# Estimates from a network trained on simulations for known or invented materials

When crystalline ScZrN2/amorphous Al2O3, with 2 O/nm² at the interface is calculated with ML-DFT (r2SCAN) (remark: a learned potential made the glass), the work of separation with slabs frozen at the interface geometry is 3.71 J/m^2.